Estimates from a network trained on simulations for known or invented materials (not first-principles results):

At the ML-r2SCAN+rVV10 with HSE06 band edges level, the orthorhombic Pt2Ge3(100)/monoclinic Ga2O3(100) contact (remark: this method failed a lab check) shows an electron barrier height of 0.4 eV.
At the ML-r2SCAN+rVV10 with HSE06 band edges level, Fm-3m Pd(111) on Fdd2 Sr3P4(010) (remark: this method failed a lab check) shows an electron barrier height of 0.7 eV.
At the ML-r2SCAN+rVV10 with HSE06 band edges level, the hexagonal Co(0001)/c-BN(110) contact (remark: this method failed a lab check) shows an electron barrier height of 3.0 eV.
At the ML-r2SCAN+rVV10 with HSE06 band edges level, Fm-3m Au(111) on Ibam Na3AgO2(110) (remark: this method failed a lab check) shows an electron barrier height of 1.6 eV.